Estimates, from a fitted model

For each compound: ML-estimated band gap energy [eV]; ML-estimated melting temperature T_m [K]
Y2GePbS6: 2.15 1368
Y5.85La0.15TeO12: 4.54 2448
CsGdSe4: 1.67 1211
CsPbI1.3Br1.7: 2.19 781
Li3Ba2F7: 10.60 1108
TiTlCu3O4: 1.88 1173
Ga2Se0.18Te2.82 (F-43m, cubic): 1.09 1052
Ag2MgSnTe4: 1.00 971
Ba2NiO8V2: 2.37 1685
Cu2Se0.98Te0.02: 1.23 1320
Cd6SnS4I6: 2.43 891
Cs3Bi0.9Sb1.1Cl9: 2.81 886
Ba2MgBi4S9 (C2/m, monoclinic): 1.20 1207
Cs2VAgSe4: 1.41 995
CsTaSO6: 4.24 1331
NaPS2: 2.57 700
Cu0.3Li0.7CN: 3.24 624
Cs2HgS2(H2O)2: 2.95 618
Tl2TeBr0.8I5.2 (P2_1/c, monoclinic): 1.47 635
Cs2BaCr2O8: 2.81 1276
BiCdLi: 0.06 718
Ce0.95Sm0.05O2: 3.20 2796
MnTeO3 (manganese tellurite): 3.51 1207
Na2ZnGe4O11: 4.49 1270
CrAsSe4: 0.74 913
LiCd0.92Zn0.08PS4: 3.28 1015
InSb2O4Cl: 2.79 1095
CdCuS3Sc: 1.97 1317
AgFePO4: 3.24 1210
Cr0.92Sc0.08F3: 3.97 1321
CuLa3ScSe7: 1.36 1576
Er2SiSe5: 1.78 1515